Machine-learning estimates, not calculations

Crystal	Functional	Remark	Ideal work of separation [J/m^2]
Pm-3m PrHg(100) on I-43d Y2C3(100)	estimated r²SCAN+rVV10	-	2.44
neodymium monotelluride (100) [Fm-3m]/zirconia(001) [P4_2/nmc] interface	estimated r²SCAN+rVV10	this method failed a lab check: work of separation	0.95
tellurium trioxide (01-12) [R-3c]/lead titanate (100) [Pm-3m] interface	estimated r²SCAN+rVV10	-	1.18
magnesium ditelluride (100) [Pa-3]/ruthenium diantimonide (101) [Pnnm] interface	estimated r²SCAN+rVV10	-	1.08